Estimates for ideal, clean interfaces

## I4/mcm Ta5Si3(110) on P42/nmc ZrO2(100)
estimated r²SCAN+rVV10 results
remark: this method failed a lab check: work of separation
W$_{sep}$: 2.4 J/m²

## Fm-3m Au(111) on Fm-3m Pt(111)
estimated r²SCAN+rVV10 results
W$_{sep}$: 3 J/m²

## LaCuO$_3$(10$\bar{1}$4) grown on BaO$_2$(001)
estimated r²SCAN+rVV10 results
remark: this method failed a lab check: work of separation
W$_{sep}$: 0.8 J/m²

## ZnTe(100) grown on K$_2$HgO$_2$(001)
estimated r²SCAN+rVV10 results
W$_{sep}$: 0.4 J/m²

## V(100) grown on HoTl(110)
estimated r²SCAN+rVV10 results
W$_{sep}$: 2.9 J/m²

## YbIn(100) grown on CaMoO$_4$(001)
estimated r²SCAN+rVV10 results
remark: this method failed a lab check: work of separation
W$_{sep}$: 1.6 J/m²

## Cmmm Nb5B6(010) on R-3m NaRhO2(0001)
estimated r²SCAN+rVV10 results
remark: this method failed a lab check: work of separation
W$_{sep}$: 0.7 J/m²

## Rb$_2$P$_3$(001) grown on AuBr(001)
estimated r²SCAN+rVV10 results
W$_{sep}$: 0.5 J/m²